Surrogate-model predictions

Within ML-predicted HSE06, a complex of Hf substituting for La and substitutional Y on the Al sublattice in rhombohedral LaAlO3 is found to have a binding energy (Fermi level at mid-gap) of 0.32 eV. Hf on the Ti sublattice immediately neighbouring Si at a site normally held by O in anatase TiO2 was studied in estimated HSE06 (remark: shallow levels aren't counted), where its transition level above valence band (+2/0) equals 2.99 eV. Within ML-estimated HSE06, a complex of substitutional Sb on the C sublattice and a Cl_i interstitial in C [Fd-3m] (remark: shallow levels aren't counted) is found to have a +1/0 charge-state transition energy above the VBM of 3.03 eV. A nearest-neighbor pair of a Mn atom at an interstitial site and interstitial Mn in diamond cubic Si was studied in ML-estimated HSE06, where its complex binding energy with E_F at the valence band's top equals -0.04 eV. Within ML-estimated r2SCAN, migration of interstitial S in Y2O3 [Ia-3] (bixbyite, charge -2) is found to have a rate-limiting migration barrier of 1.67 eV. Within ML-r2SCAN, the Nb_Mg-V_Mg pair carrying total charge +1 in rock-salt MgO is found to have a kinetic barrier to long-range diffusion of 3.66 eV. Within surrogate HSE06, a niobium atom occupying a beryllium site paired with an yttrium atom occupying a beryllium site in wurtzite BeO [P63mc] is found to have a complex binding energy for total charge +4 of -1.73 eV. Within ML-estimated HSE06, Re at a Hf site beside substitutional Al on the Hf sublattice in baddeleyite-type HfO2 is found to have a binding energy (positive if they attract) (Al_Hf(-1) + Re_Hf(+3) → Al_Hf–Re_Hf(+2)) of 1.04 eV.